Estimates, from a fitted model

For each compound: ML-estimated thermal conductivity [W/(m K)]; ML-estimated volume per atom [Å³/atom]
Lu3Sc5S12: 2.2, 21.2
Fe2(SO3)3: 2.8, 12.93
Zn7Se3S4: 8, 21.0
CeScSe3: 1.1, 24.6
Zn0.61Cd2.39P2: 2.3, 21.9
CsLuTe2: 1.3, 37.8
SbI3F6: 1.2, 23.5
SmTaSeCl6: 1.0, 26.8
VNbAs: 13, 15.31
MnSnAs2: 8, 22.5
ZnAsSe3: 1.3, 24.2
EuMnSb2 (P4/nmm): 5.5, 27.2
Nd6Hg11As4O26: 1.3, 15.68
Gd0.98Sc0.02VO4: 8, 13.68
La0.3Lu0.7As: 2.5, 24.7
LaAlS3: 1.7, 21.0
KSrP: 1.8, 31.8
ZrNiGe: 6.7, 15.57
Zr2Ni4P3: 4.1, 13.14
DyGaSe3: 1.1, 25.3
Rb3Bi2I6Br3: 0.23, 42.4
Ba0.97Sr0.03Sn (Cmcm): 0.9, 38.6
BOCl: 5.2, 18.66
K3PSe2O2 (Pbca): 0.9, 24.3
Yb2Eu2Er2Sn6O21: 2.8, 12.70
CuBiSb2Te: 1.0, 28.4
Sr3SO2: 5.5, 20.4
ZrGeSb: 26, 20.8
MgK2SnSe4: 1.0, 28.1
Nb0.7Re0.3Mn2P12 (C2/c): 8, 14.98
Ga2TeS2: 2.5, 25.6
Mg2Ge0.09Si0.91: 4.8, 21.4